Machine-learning estimates, not calculations

When cubic PrN(100) with a tetragonal ZrS(001) overlayer is calculated with ML-predicted r2SCAN+rVV10 (remark: this method failed a lab check: work of separation), the W_sep is 1.5 J/m².
When L12 TmIn₃(110) with a tetragonal TiSb₂(101) overlayer is calculated with ML-predicted r2SCAN+rVV10, the W_sep is 1.74 J/m².
We ran ML-predicted r2SCAN+rVV10 on Pnma LaRhO3(001) on P-43m Cu3NbS4(110) and found that its W_sep is 1.63 J/m².
We ran ML-predicted r2SCAN+rVV10 on pyrite-type PdSb₂(100) with a NaCl-type GdSb(100) overlayer and found that its W_sep is 1.37 J/m².
We ran ML-predicted r2SCAN+rVV10 on α-Al(110) with a cubic MgAu(100) overlayer and found that its W_sep is 2.34 J/m².
When Pnma Nb2C(011) on P63/mmc InSe(0001) is calculated with ML-predicted r2SCAN+rVV10 (remark: this method failed a lab check: work of separation), the W_sep is 1.36 J/m².
When I4/mcm Fe2B(101) on C2/c Nb2O5(001) is calculated with ML-predicted r2SCAN+rVV10 (remark: this method failed a lab check: work of separation), the W_sep is 1.32 J/m².
We ran ML-predicted r2SCAN+rVV10 on tetragonal TiGa₃(112) with a TaN(101̄1) [P6̄2m] overlayer and found that its W_sep is 2.85 J/m².